Please note that all values here are machine-learned estimates of the indicated method's results, not actual calculations or measurements. Some random noise has been added.

The best-site segregation energy for a single C atom replacing Si at the SiGe(100) face beneath a layer of a-Dy2O3 (remark: an idealized interface; a learned potential made the glass), according to ML-predicted r²SCAN, is -0.7 eV.
System: Al at a site normally held by Ge sitting between the CaSi film and the Ge(110) surface (remark: an idealized interface); functional: ML-predicted r²SCAN; interfacial segregation energy (energy at the preferred interface site, taking the semiconductor interior as zero): -0.3 eV.
ML-predicted r²SCAN puts the solute segregation energy (energy with the dopant at its preferred interface site less that with it in the semiconductor) for an interface between a-Y0.8Al0.2O1.5 and Si(100) containing the Se-on-Si substitution (remark: an idealized interface; a learned potential made the glass) at -0.93 eV.
Evaluating the segregation energy (energy change on moving the dopant from inside the semiconductor to its most stable interface site) for Sn occupying one Si site at the interface between Hf3Si2 and Si(111) (remark: an idealized interface) with ML-predicted r²SCAN gives about -0.47 eV.
The ML-predicted r²SCAN result for the interfacial segregation energy (energy at the preferred interface site, taking the semiconductor interior as zero) of the O_i defect at the Si(100) face beneath a layer of a-Hf0.6Mg0.4O1.6 (remark: an idealized interface; a learned potential made the glass) is -1.8 eV.
According to ML-predicted r²SCAN, the dopant segregation energy for Se at a site normally held by Ge at the interface of Tl on Ge(110) (remark: an idealized interface) equals -2.1 eV.
The entry for the S-on-Si substitution at the interface of Si(100) with an overlayer of a-Mg0.8Al0.2O1.1 (remark: an idealized interface; a learned potential made the glass) records the ML-predicted r²SCAN minimum segregation energy (interface minus semiconductor interior, at the most favourable site) as -1.3 eV.
For the B_Si substitutional defect at the interface of Si(100) with an overlayer of a-TaYO4 (remark: an idealized interface; a learned potential made the glass), the energy of segregation (dopant at the optimal interface site minus dopant in the semiconductor) expected from ML-predicted r²SCAN is about -0.26 eV.
The interfacial segregation energy (energy at the preferred interface site, taking the semiconductor interior as zero) for the Hf interstitial at the boundary between SiGe(110) and a film of TaC (remark: an idealized interface), according to ML-predicted r²SCAN, is -3.35 eV.
Checked the ML-predicted r²SCAN solute segregation energy (energy with the dopant at its preferred interface site less that with it in the semiconductor) for Bi on a host lattice site at the interface of Ge(110) with an overlayer of WSi2 (remark: an idealized interface) and got -1.1 eV.
The ML-predicted r²SCAN data give the interfacial dopant segregation energy for a-Ta0.7Ga0.3O2.2 on Si(100) with substitutional S on the Si site at the interface (remark: an idealized interface; a learned potential made the glass) as about -0.78 eV.
Property: segregation energy per dopant atom; system: Cl at an interstitial site at the interface of Pt3Si (cementite type) on SiGe(110) (remark: an idealized interface); ML-predicted r²SCAN value: -4.1 eV.
At the ML-predicted r²SCAN level, the solute segregation energy (energy with the dopant at its preferred interface site less that with it in the semiconductor) for an interstitial S atom sitting between the Yb3Ge5 film and the SiGe(100) surface (remark: an idealized interface) is -5.2 eV.
In ML-predicted r²SCAN, the segregation energy (negative when the best interface site is more stable than a site inside the semiconductor) associated with one Ag atom in an interstitial position at the buried interface of TiIr (relaxed from COD 1523519)-covered Si(110) (remark: an idealized interface) is -2.1 eV.
The ML-predicted r²SCAN segregation energy for interstitial Sc at the SiGe(100) face beneath a layer of ReSi (relaxed from COD 4124670) (remark: an idealized interface) is about -2.4 eV.
Applied to substitutional P at the Si(100) face beneath a layer of ScGe (remark: an idealized interface), ML-predicted r²SCAN gives the segregation energy (minimum dopant energy over interface sites minus its energy within the semiconductor) as -1.2 eV.
Density functional theory with ML-predicted r²SCAN puts the interface segregation energy (lowest-energy interface site minus semiconductor bulk site) for a single C atom replacing Si at an interface site in the Zr6FeAl2/Si(100) stack (remark: an idealized interface) at about -0.82 eV.
